Sc<sub>4</sub>Sb<sub>2</sub>PS (P2/m, #10)
functional: ML-DFT-r2SCAN
shear modulus of elasticity: 54 GPa

Nb2NiAl3 (P63/mmc), (10-11) surface
functional: ML-DFT-r2SCAN
specific surface energy: 2.39 J/m²